Approximate values from a learned model (not simulated directly)

Calculations on the niobium(110)/single-layer bismuth telluride junction with ML-r²SCAN+rVV10 with HSE06 band edges (remark: this method failed a lab check) yield an electron barrier of -0.6 eV. Calculations on the lead(100)/single-layer MoSi2N4 junction with ML-r²SCAN+rVV10 with HSE06 band edges (remark: this method failed a lab check) yield an electron barrier of 0.2 eV. Calculations on the bismuth(01-12)/single-layer indium monoselenide junction with ML-r²SCAN+rVV10 with HSE06 band edges (remark: this method failed a lab check) yield an electron barrier of 0.2 eV. With ML-r²SCAN+rVV10 with HSE06 band edges, we obtain for monolayer PbI2 on Zn(10-10) (remark: this method failed a lab check) an electron barrier of 0.0 eV. Calculations on the vanadium nitride (100)/single-layer bismuth oxyiodide junction with ML-r²SCAN+rVV10 with HSE06 band edges (remark: this method failed a lab check) yield an electron barrier of -0.5 eV. Calculations on monolayer ZrNCl on IrTe2 with ML-r²SCAN+rVV10 with HSE06 band edges (remark: this method failed a lab check) yield an electron barrier of 0.5 eV. Calculations on the Ti3C2Cl2/single-layer bismuth oxybromide junction with ML-r²SCAN+rVV10 with HSE06 band edges (remark: this method failed a lab check) yield an electron barrier of -0.2 eV. With ML-r²SCAN+rVV10 with HSE06 band edges, we obtain for the nickel disilicide (110)/single-layer palladium disulfide junction (remark: this method failed a lab check) an electron barrier of 0.7 eV. Calculations on the indium(001)/single-layer germanium selenide junction with ML-r²SCAN+rVV10 with HSE06 band edges (remark: this method failed a lab check) yield an electron barrier of 0.8 eV. Calculations on monolayer arsenene on Pb(100) with ML-r²SCAN+rVV10 with HSE06 band edges (remark: this method failed a lab check) yield an electron barrier of 0.6 eV. With ML-r²SCAN+rVV10 with HSE06 band edges, we obtain for the zinc(10-10)/single-layer tin monosulfide junction (remark: this method failed a lab check) an electron barrier of 0.9 eV. With ML-r²SCAN+rVV10 with HSE06 band edges, we obtain for the cobalt(10-10)/single-layer zirconium triselenide junction (remark: this method failed a lab check) an electron barrier of 0.2 eV. With ML-r²SCAN+rVV10 with HSE06 band edges, we obtain for the titanium nitride (100)/single-layer molybdenum diselenide junction (remark: this method failed a lab check) an electron barrier of 0.2 eV. With ML-r²SCAN+rVV10 with HSE06 band edges, we obtain for the 1T-TaSe2/single-layer zirconium nitride chloride junction (remark: this method failed a lab check) an electron barrier of 0.4 eV. With ML-r²SCAN+rVV10 with HSE06 band edges, we obtain for the HfSiS/single-layer palladium disulfide junction (remark: this method failed a lab check) an electron barrier of 0.8 eV. Calculations on monolayer WSSe (S side down) on NiSi2(110) with ML-r²SCAN+rVV10 with HSE06 band edges (remark: this method failed a lab check) yield an electron barrier of 0.9 eV. With ML-r²SCAN+rVV10 with HSE06 band edges, we obtain for the zirconium carbide (100)/single-layer tin monosulfide junction (remark: this method failed a lab check) an electron barrier of 1.2 eV. With ML-r²SCAN+rVV10 with HSE06 band edges, we obtain for monolayer ZrS2 on Ta(110) (remark: this method failed a lab check) an electron barrier of 0.7 eV. Calculations on the bismuth(01-12)/single-layer phosphorene junction with ML-r²SCAN+rVV10 with HSE06 band edges (remark: this method failed a lab check) yield an electron barrier of 0.5 eV. With ML-r²SCAN+rVV10 with HSE06 band edges, we obtain for the niobium nitride (100)/single-layer MoSSe (S side down) junction (remark: this method failed a lab check) an electron barrier of 0.3 eV. Calculations on the iron(100)/single-layer indium monoselenide junction with ML-r²SCAN+rVV10 with HSE06 band edges (remark: this method failed a lab check) yield an electron barrier of 0.9 eV. With ML-r²SCAN+rVV10 with HSE06 band edges, we obtain for the Td-MoTe2/single-layer germanium monosulfide junction (remark: this method failed a lab check) an electron barrier of 1.6 eV. Calculations on the copper(110)/single-layer bismuth selenide junction with ML-r²SCAN+rVV10 with HSE06 band edges (remark: this method failed a lab check) yield an electron barrier of -0.8 eV. With ML-r²SCAN+rVV10 with HSE06 band edges, we obtain for the iridium ditelluride/single-layer palladium disulfide junction (remark: this method failed a lab check) an electron barrier of 0.9 eV.